Machine-learning estimates, not calculations

Within ML-r2SCAN, the +5 state of mobile interstitial Bi in Cu2O (cuprite) is found to have a migration energy of 1.4 eV.

An extra Si atom between lattice sites next to substitutional Zn on the Hf site in hafnon (HfSiO4) was studied in estimated HSE06, where its stabilization energy of the pair in Zn_Hf(-2) + Si_i(0) → Zn_Hf–Si_i(-2) equals 1.41 eV.